Within ML-r2SCAN+rVV10, amorphous (ZnO)0.59(GeO2)0.25(SnO2)0.16 (remark: a learned potential made the glass) is found to have a formation energy of -1.67 eV per atom.
Within ML-r2SCAN+rVV10, amorphous (ZnO)0.612(In2O3)0.163(Ga2O3)0.088(WO3)0.137 (remark: a learned potential made the glass) is found to have a formation energy of -1.80 eV per atom.
Within ML-r2SCAN+rVV10, amorphous Zn65Ga15In11Ge9 oxide (remark: a learned potential made the glass) is found to have a formation energy of -1.68 eV per atom.
amorphous As4Te82Se14 was studied in ML-r2SCAN+rVV10 (remark: a learned potential made the glass), where its formation energy equals 0.12 eV per atom.
Within ML-r2SCAN+rVV10, amorphous Si0.56Al0.38Zn0.06O0.7N0.7 (remark: a learned potential made the glass) is found to have a formation energy of -2.00 eV per atom.
Within ML-r2SCAN+rVV10, amorphous (In2O3)0.358(Al2O3)0.268(ZnO)0.195(SnO2)0.179 (remark: a learned potential made the glass) is found to have a formation energy of -2.21 eV per atom.
amorphous Co72B17Si11 was studied in ML-r2SCAN (remark: a learned potential made the glass), where its formation energy equals -0.04 eV per atom.
Within ML-r2SCAN+rVV10, amorphous (TiO2)0.864(La2O3)0.136 (remark: a learned potential made the glass) is found to have a formation energy of -3.47 eV per atom.
Zr41Cu34Ti25 glass was studied in ML-r2SCAN (remark: a learned potential made the glass), where its formation energy equals 0.02 eV per atom.
amorphous (SiO2)0.73(PbO)0.2(CaO)0.07 was studied in ML-r2SCAN+rVV10 (remark: a learned potential made the glass), where its formation energy equals -2.77 eV per atom.
amorphous C70H30 at 1.731 g/cm³ was studied in ML-r2SCAN+rVV10 (remark: a learned potential made the glass), where its formation energy equals 0.25 eV per atom.
Within ML-r2SCAN+rVV10, amorphous Zr73Ga10In9Sn8 oxide (remark: a learned potential made the glass) is found to have a formation energy of -3.22 eV per atom.
a-Ta21Hf5.5Sc4O69.5 was studied in ML-r2SCAN+rVV10 (remark: a learned potential made the glass), where its formation energy equals -3.23 eV per atom.
amorphous Fe52Al36Ge12 oxide was studied in ML-r2SCAN+rVV10 (remark: a learned potential made the glass), where its formation energy equals -2.46 eV per atom.
Within ML-r2SCAN+rVV10, amorphous (ZrO2)0.66(SiO2)0.25(SnO2)0.09 (remark: a learned potential made the glass) is found to have a formation energy of -3.29 eV per atom.
amorphous B48Ti32Si20 oxide was studied in ML-r2SCAN+rVV10 (remark: a learned potential made the glass), where its formation energy equals -2.84 eV per atom.